Learned estimates of DFT results for known or invented materials (not calculations):

With ML-r²SCAN+U+rVV10, we obtain for RbPuF5 (P-1) an estimated E_g of 2.14 eV. With ML-r²SCAN+rVV10, we obtain for monoclinic Y3SbTeAs (P21/m, No. 11) an estimated E_g of 0.00 eV. Calculations on Rb3AlFe2H12 (P63/mmc) with ML-r2SCAN yield an estimated E_g of 1.12 eV. Calculations on orthorhombic SmNi2Ge (Pnma, No. 62) with ML-LDA (remark: 4f levels left out) yield an estimated E_g of 0.00 eV. With ML-r²SCAN+U, we obtain for MnH21Au18O15F3 (P-6m2) an estimated E_g of 0.09 eV. With ML-r2SCAN, we obtain for orthorhombic AgPtGeS4 (Imma, No. 74) an estimated E_g of 0.00 eV. With ML-r2SCAN, we obtain for triclinic Ag4GeOsF12 (P1, No. 1) an estimated E_g of 0.72 eV. With ML-r2SCAN, we obtain for BaSr2Au6 (P6/mmm) an estimated E_g of 0.00 eV.